Surrogate-model predictions

estimated r2SCAN gives As in interstitial configuration, q = +1 in wurtzite AlN an energy barrier for diffusion (excluding formation) of 1.17 eV. ML-estimated HSE06 predicts that the W_Zr substitutional defect and substitutional Ti on the Zr site side by side in monoclinic ZrO2 has a binding energy for all-neutral constituents of 0.16 eV. estimated HSE06 predicts that the Fe_Ga-Ga_i pair in wurtzite GaN has a binding energy of the complex formed via Fe_Ga(-1) + Ga_i(+1) → Fe_Ga–Ga_i(0) of 1.95 eV. ML-estimated HSE06 predicts that a K atom at an interstitial site paired with an extra, interstitial Li atom in α-quartz SiO2 has a neutral binding energy of 3.83 eV. ML-predicted HSE06 gives a nearest-neighbor pair of Y in place of one Hf atom and substitutional Lu on the Hf sublattice in polar orthorhombic HfO2 (remark: shallow levels aren't counted) a location of ε(+2/+1) above the valence band edge of 0.39 eV.